Estimates, from a fitted model

Columns: ML-estimated bandgap [eV]; ML-estimated Hill shear modulus [GPa]; ML-estimated formation enthalpy [eV atom⁻¹]; ML-estimated Debye temperature [kelvin]; ML-estimated atomic volume [Å³/atom]
Mg2Os2O7 (Fd-3m): 0.14 90 -1.82 540 10.8
Rb2Zn(SeO3)2: 5.05 19 -1.52 267 16.8
AgAs(VO4)2: 2.11 33 -1.80 366 12.4
TaOCl3: 3.78 11 -1.95 177 23
Li0.99Ag0.01CoPO4 (Pnma): 4.53 51 -2.30 578 10.2
In0.03Al0.97As0.99Sb0.01: 2.16 41 -0.57 381 23
CuMn2(AsO4)2: 2.40 34 -1.62 382 12.5
Ga0.4In0.6Sb: 0.33 26 -0.16 224 32
Cs4CuBi2Cl12: 2.06 7.6 -1.59 143 32
BaAg2GeS3.92Se0.08: 2.03 18 -0.91 210 24
Mo0.26W0.74S1.8O0.2: 1.92 45 -0.95 283 17.5
HgSi2S5: 3.10 12 -0.69 200 24
EuCuSbSe4: 0.80 18 -0.84 183 25
Sr0.75Ba0.25Mg2Sb2: 1.18 27 -0.84 266 31
POCl: 4.92 7.0 -1.25 197 23
AlP0.9Sb0.1: 2.02 46 -0.73 483 21
Ca2ZnTeO6: 4.27 64 -2.37 475 11.8
Ba3Ti2O5H4 (I4/mmm): 2.32 37 -2.22 331 13.9
Sr2GeS4: 3.11 19 -1.64 255 25
Cs0.56K0.44SnI3: 1.48 7.0 -0.99 115 43
Ba2Zr(OH)8: 5.25 21 -1.97 332 10.8
K6Ta3.2Nb0.8S22: 1.95 11 -0.99 197 25
LaSiAgO4: 4.09 40 -2.80 362 13.7
Mg1.97Cd0.03Ge: 0.69 45 -0.35 469 22